ML estimates for known or invented materials (not simulated directly).

Calculations on Ga4Si3Ag10Au2 [Pmmn] with ML-r²SCAN yield a CIE 1976 lightness of 86.4.
With ML-r²SCAN, we obtain for Hf2NbSi2 [P4/mbm] a CIE 1976 lightness of 74.4.
Calculations on Pa2Ti3S2 [C2/m] with ML-r²SCAN yield a CIE 1976 lightness of 80.0.
Calculations on Ba3Pt2Sn7 [Cmmm] with ML-r²SCAN yield a CIE 1976 lightness of 77.8.
Calculations on Ba15Ta2Sb4Rh [I-4m2] with ML-r²SCAN yield a CIE 1976 lightness of 66.6.
With ML-r²SCAN, we obtain for CaTa8Al5Se22 [P4/mmm] a CIE 1976 lightness of 62.8.
With ML-r²SCAN, we obtain for Er2V2Ni [I4/mmm] a CIE 1976 lightness of 77.6.
Calculations on TaRu4Mn3 [I4/mmm] with ML-r²SCAN yield a CIE 1976 lightness of 80.0.
With ML-r²SCAN, we obtain for Y12Cu6Sn [Im-3] a CIE 1976 lightness of 77.7.
Calculations on La4MgAl4CuIr2 [R3m] with ML-r²SCAN yield a CIE 1976 lightness of 79.3.
Calculations on AgCu5Au6 [Immm] with ML-r²SCAN yield a CIE 1976 lightness of 83.4.
With ML-r²SCAN, we obtain for Sr3HfIr2O9 [P6_3/mmc] a CIE 1976 lightness of 48.3.
With ML-r²SCAN, we obtain for La4Pt3Te [P6_3/mmc] a CIE 1976 lightness of 65.5.
Calculations on Tb4N3 [Pm-3m] with ML-r²SCAN yield a CIE 1976 lightness of 58.7.
With ML-r²SCAN, we obtain for Y4MgBi2 [P3m1] a CIE 1976 lightness of 69.4.
With ML-r²SCAN, we obtain for Ba3HfRh4 [R-3m] a CIE 1976 lightness of 72.7.
Calculations on PdTeS [Pmn2_1] with ML-r²SCAN yield a CIE 1976 lightness of 73.9.
Calculations on Mn2Pd3Ga [Cmmm] with ML-r²SCAN yield a CIE 1976 lightness of 79.4.
Calculations on La2AlIn8 [P4/mmm] with ML-r²SCAN yield a CIE 1976 lightness of 87.8.
Calculations on PtGe4 [P4/nbm] with ML-r²SCAN yield a CIE 1976 lightness of 85.1.
With ML-r²SCAN, we obtain for La5NiIn2 [Pbam] a CIE 1976 lightness of 79.5.
Calculations on NiPd2Sn4 [R-3m] with ML-r²SCAN yield a CIE 1976 lightness of 82.5.
Calculations on La2NiSi10 [Pbam] with ML-r²SCAN yield a CIE 1976 lightness of 79.1.
Calculations on Ba2Pd5Zr5 [Pmmm] with ML-r²SCAN yield a CIE 1976 lightness of 76.8.